Surrogate-model predictions

| formula | system | functional | result |
|---|---|---|---|
| crystalline InGaZnO4, with Ga and Zn ordered in rows | Cd_Zn-La_Ga complex | surrogate HSE06 | binding energy in the neutral charge state 0.06 eV |
| 3C-SiC | Zn on C's site next to interstitial Cu | surrogate HSE06 | binding energy (positive if they attract) (Zn_C(-2) + Cu_i(+1) → Zn_C–Cu_i(-1)) 1.69 eV |